crystal  theory  work per unit area to rigidly separate the interface [J/m^2]
monolayer α-In2Se3 (tetrahedral In down) on Td-MoTe2  ML-r2SCAN+rVV10  0.24
PtTe2 contact to single-layer PbI2  ML-r2SCAN+rVV10  0.19